# ML estimates for materials that may not exist

amorphous In52Ge17Se8S23 (at.%) | ML-r2SCAN+rVV10 (remark: a learned potential made the glass) | E-modulus: 45.8 GPa